Estimated by a model fitted to DFT

Task: estimate the surrogate HSE06 result for the Ca_Hf-P_Hf complex in monoclinic HfO2.
Answer: pair binding energy (Ca_Hf(-2) + P_Hf(-3) → Ca_Hf–P_Hf(-5)) -0.79 eV

Q: What does surrogate HSE06 give for a single As atom replacing Ga and a single Hf atom replacing Ga on neighbouring sites in wurtzite GaN [P63mc]?
A: The neutral binding energy is 0.45 eV.

Q: What does ML-estimated HSE06 give for a complex of rhenium replacing a gallium atom and interstitial gallium in β-Ga2O3 [C2/m]?
A: The binding energy (Fermi level at the host's own trapped hole's level) is -3.19 eV.

Task: estimate the ML-predicted HSE06 result for the Zn_Zr-O_i complex in baddeleyite (ZrO2).
Answer: binding energy associated with Zn_Zr(-2) + O_i(-2) → Zn_Zr–O_i(-4) -0.4 eV

Task: estimate the surrogate HSE06 result for a complex of Zn at a Si site and an extra, interstitial Cl atom in diamond cubic Si [Fd-3m].
Answer: neutral binding energy 2.12 eV

Task: estimate the ML-estimated HSE06 result for the Li_Al-N_i pair in wurtzite AlN.
Answer: binding energy of the pair in charge state 0 2.55 eV

Task: estimate the surrogate HSE06 result for one P atom in place of a host C atom with the Sn-on-C substitution as its nearest neighbour in 4H-SiC [P63mc].
Answer: reaction energy gain for P_C(+1) + Sn_C(0) → P_C–Sn_C(+1) -0.23 eV

Q: What does ML-HSE06 give for the 1NN complex of the Hf-on-Al substitution with the Ta-on-Al substitution in α-Al2O3?
A: The binding energy associated with Hf_Al(+1) + Ta_Al(+1) → Hf_Al–Ta_Al(+2) is -0.05 eV.

Task: estimate the ML-estimated hybrid DFT (HSE06) result for a pair made of a substitutional Sc impurity at the Y site and vanadium in an interstitial position in cubic yttrium(III) oxide [No. 206].
Answer: binding energy (positive if they attract) (Sc_Y(0) + vanadium_i(0) → Sc_Y–vanadium_i(0)) 0.36 eV

Task: estimate the ML-HSE06 result for a complex of the Y_Si substitutional defect and substitutional Ge on the Si site at nearest-neighbour separation in α-quartz SiO2 [P3221].
Answer: complex binding energy, Ge_Si(0) + Y_Si(+2) → Ge_Si–Y_Si(+2) 0.28 eV

Task: estimate the ML-estimated HSE06 result for an extra Na atom between lattice sites immediately neighbouring a single W atom replacing Hf in Hf0.5Zr0.5O2 in hafnia's polar orthorhombic form, with Hf and Zr in alternate (001) planes.
Answer: charge-neutral pair binding energy 1.02 eV

Q: What does ML-HSE06 give for a nearest-neighbor pair of S on the As site and P in place of one Ga atom in zinc-blende GaAs?
A: The charge-conserving binding energy for P_Ga(0) + S_As(+1) → P_Ga–S_As(+1) is 0.84 eV.